Estimated by a model fitted to DFT

crystal & functional & remark & work of separation per unit area [J/m^2] \\
\hline
R-3m SrCN2(01-12) on F-43m BN(110) & ML-estimated r2SCAN+rVV10 & - & 0.75 \\
Fm-3m Co(111) on Fm-3m InTe(100) & ML-estimated r2SCAN+rVV10 & - & 1.84 \\
P6$_{3}$/mmc MnAs(10$\bar{1}$0)/Pnma FeB(110) interface & ML-estimated r2SCAN+rVV10 & - & 2.14 \\
Im-3m W(110) on I-42d ZnGeAs2(110) & ML-estimated r2SCAN+rVV10 & this method failed a lab check: work of separation & 2.95 \\